Calculated results with some random noise added

[approximate hybrid DFT (HSE06)] C [Fd-3m], S on C's site next to interstitial C (remark: the host may rearrange around S_C–C_i(0)): complex binding energy for neutral defects (positive if bound) = 5.64 eV
[approximate hybrid DFT (HSE06)] aluminum nitride (AlN), O_N-Si_Al associate: (2+/0) level relative to the valence band maximum = 4.07 eV